Machine-learning estimates, not calculations

Formula & Space group & System & Functional & Remark & Result \\
\hline
tetragonal rutile O₂Sn & - & fluorine–germanium defect pair (F(O)–Ge(Sn)) & ML-estimated HSE06 & - & binding energy (positive if they attract) (Fermi level at mid-gap) 0.16 eV \\
alpha-quartz SiO2 & P3221 & Be on Si's site next to Si on O's site & surrogate HSE06 & shallow levels aren't counted & transition level above valence band (+4/+3) 0.66 eV \\
tetragonal SrTiO3 & I4/mcm & Mg on Ti's site next to Mn on Sr's site & ML-estimated HSE06 & - & binding energy (positive if they attract) (Mg_Ti(-2) + Mn_Sr(0) → Mg_Ti–Mn_Sr(-2)) 0.07 eV \\
monoclinic HfO₄Zr & #7 & boron–lithium defect pair (B(Hf)–Liᵢ), ordered alloy phase & ML-estimated HSE06 & shallow levels aren't counted & transition level below conduction band (+1/0) 4.69 eV \\
monoclinic O₂Zr & #14 & calcium–oxygen defect pair (Ca(Zr)–O(Zr)) & ML-predicted HSE06 & shallow levels aren't counted & transition level below conduction band (+1/0) 4.08 eV \\
Y2O3 & Ia-3 & Ge migration by the interstitial mechanism, bixbyite, charge +2 & surrogate r2SCAN & - & migration barrier 1.56 eV \\
zinc-blende InP & F-43m & C on P's site next to Ga on P's site & ML-HSE06 & - & binding energy (positive if they attract) (Fermi level at the conduction band's bottom) -0.3 eV \\
NiSi2 & Fm-3m & Ti migration by the vacancy mechanism, fluorite-type, on Si's site, paired with a vacancy of Si & estimated r2SCAN & - & migration barrier 1.76 eV \\
sinoite (N₂OSi₂) & - & boron–beryllium defect pair (B(Si)–Be(Si)) & ML-estimated HSE06 & - & binding energy (positive if they attract) (B_Si(0) + Be_Si(0) → B_Si–Be_Si(0)) 1.27 eV \\
2H-MoS₂ & #194 & carbon–hafnium defect pair (C(S)–Hf(Mo)) & surrogate HSE06 & - & binding energy (positive if they attract) (C_S(0) + Hf_Mo(0) → C_S–Hf_Mo(0)) 0.6 eV \\
diamond cubic Si & - & fluorine–manganese defect pair (F(Si)–Mnᵢ) & ML-HSE06 & - & binding energy (positive if they attract) (between neutral defects) 2.45 eV \\
cubic AlAs & #216 & interstitial fluorine diffusion, zinc-blende, 1+ charge state & ML-r2SCAN & - & migration barrier 1.55 eV \\